Predictions of a model fitted to DFT for materials that may not exist:

With ML-r²SCAN, we obtain for orthorhombic Y2VFe4NiB4 [Pmmm, no. 47] a heat of formation of -0.33 eV atom⁻¹.